Output of a DFT surrogate for real and hypothetical materials (not simulated directly)

EuIr₂Si₂ [I4/mmm, no. 139] | ML-r²SCAN | estimated band gap: 0.0 eV
InSi3N5 [Cc] | ML-r²SCAN+rVV10 | estimated band gap: 2.9 eV